Estimates for ideal, clean interfaces

hafnium digermanide (010)/tin disulfide (0001) was studied in ML-estimated r2SCAN+rVV10 (remark: this method failed a lab check: work of separation), where its work of separation W_sep equals 1.7 J/m². Within ML-estimated r2SCAN+rVV10, neodymium scandate (100)/strontium hafnate (001) is found to have a work of separation W_sep of 3 J/m². barium ditelluride (100)/Ag₂BaS₂(0001) was studied in ML-estimated r2SCAN+rVV10, where its work of separation W_sep equals 0.7 J/m². Within ML-estimated r2SCAN+rVV10, niobium arsenide (001)/lithium(100) is found to have a work of separation W_sep of 2.6 J/m². Within ML-estimated r2SCAN+rVV10, silver sulfate (001)/magnesium germanium nitride (010) is found to have a work of separation W_sep of 1.2 J/m². R-3c Zr3O(10-11) on R-3 CaSnO3(10-14) was studied in ML-estimated r2SCAN+rVV10 (remark: this method failed a lab check: work of separation), where its work of separation W_sep equals 3.2 J/m². Within ML-estimated r2SCAN+rVV10, platinum diselenide (0001)/Pd₂B(010) is found to have a work of separation W_sep of 1.2 J/m². Ti₃AlC(111)/tungsten disulfide (0001) was studied in ML-estimated r2SCAN+rVV10 (remark: this method failed a lab check: work of separation), where its work of separation W_sep equals 1.4 J/m².